Estimated by a model fitted to DFT

formula	theory	remark	work of separation [J/m²]
hexagonal Cr2AlC (10-10)/orthorhombic IrSi (101) interface	ML-predicted r2SCAN+rVV10	-	2.48
fcc Co (100)/trigonal SiTe2 (10-10) interface	ML-predicted r2SCAN+rVV10	-	2.63
tetragonal Zr3Te (100)/tetragonal W2B (001) interface	ML-predicted r2SCAN+rVV10	-	3.83
tetragonal LaOBr (001)/palmierite-type Sr3V2O8 (0001) interface	ML-predicted r2SCAN+rVV10	-	0.28
Pm-3m ZrIr3(100) on Fm-3m Ag(110)	ML-predicted r2SCAN+rVV10	-	3.31
tetragonal TiAl (110)/orthorhombic Te2SO7 (010) interface	ML-predicted r2SCAN+rVV10	this method failed a lab check: work of separation	0.84
hexagonal Cr2AlC (0001)/rhombohedral SbI3 (0001) interface	ML-predicted r2SCAN+rVV10	this method failed a lab check: work of separation	1.51
tetragonal ZnF2 (100)/orthorhombic AlTaO4 (010) interface	ML-predicted r2SCAN+rVV10	-	1.2
tetragonal Pb2ZrTiO6 (110) [perovskite (100)]/cubic ZnFe2O4 (100) interface	ML-predicted r2SCAN+rVV10	-	2.13
tetragonal ZnGeP2 (100)/tetragonal BiOF (001) interface	ML-predicted r2SCAN+rVV10	-	0.36
cubic Yb (111)/hexagonal Ru7B3 (0001) interface	ML-predicted r2SCAN+rVV10	-	3.78
AlB2-type ThNi2 (10-11)/cubic Nb3Pt (100) interface	ML-predicted r2SCAN+rVV10	-	3.88
C2/m Ni3Sn4(001) on Pnnm NiSb2(110)	ML-predicted r2SCAN+rVV10	-	1.8
pyrochlore Bi2Ru2O7 (100)/fcc Cu (110) interface	ML-predicted r2SCAN+rVV10	-	2.02
trigonal La2O2S (01-11)/PbFCl-type LaSF (101) interface	ML-predicted r2SCAN+rVV10	-	1.17
Pm-3m LuPd(110) on P6/mmm NbAu2(10-11)	ML-predicted r2SCAN+rVV10	-	3.3
cubic ScPd3 (110)/monoclinic Ba3As14 (010) interface	ML-predicted r2SCAN+rVV10	this method failed a lab check: work of separation	1.93
rhombohedral CuRhO2 (01-12)/half-Heusler NbFeSb (110) interface	ML-predicted r2SCAN+rVV10	-	2.81
cubic CdTe (110)/monoclinic Gd3BiO3 (100) interface	ML-predicted r2SCAN+rVV10	-	0.49
hexagonal TaB2 (10-12)/chalcopyrite ZnSnSb2 (100) interface	ML-predicted r2SCAN+rVV10	this method failed a lab check: work of separation	1.88
Au (001)/Sn-terminated SrSnO3 (010) interface	ML-predicted r2SCAN+rVV10	this method failed a lab check: a work of adhesion's change between two substrates	1.16
trigonal CaZn2P2 (0001)/rhombohedral MoS2 (0001) interface	ML-predicted r2SCAN+rVV10	-	0.35
Fm-3m CaF2(111) on Fm-3m CaS(100)	ML-predicted r2SCAN+rVV10	-	0.52
β-ZrMo2O8 (20-1)/wurtzite-stannite Cu2MgSiSe4 (010) interface	ML-predicted r2SCAN+rVV10	-	0.62
Cmc21 Zn2PN3(100) on R-3m AgScO2(0001)	ML-predicted r2SCAN+rVV10	-	1.61
cubic ZrRh3 (110)/hexagonal TiB2 (0001) interface	ML-predicted r2SCAN+rVV10	-	5.94
P61 In2Se3(10-10) on Cmc21 K2S3(100)	ML-predicted r2SCAN+rVV10	-	0.46
tetragonal Nb4N5 (100)/hexagonal Mg (10-10) interface	ML-predicted r2SCAN+rVV10	-	1.86
Nb (110)/Sc-terminated ScB2 (0001) interface	ML-predicted r2SCAN+rVV10	this method has passed no lab check, and failed one on pairs that react	3.33
hexagonal Co (0001)/fcc Pd (111) interface	ML-predicted r2SCAN+rVV10	-	3.87
cubic La (100)/orthorhombic ScGe2 (010) interface	ML-predicted r2SCAN+rVV10	-	2.98
cubic HfN (100)/hexagonal SrPd5 (0001) interface	ML-predicted r2SCAN+rVV10	-	3.42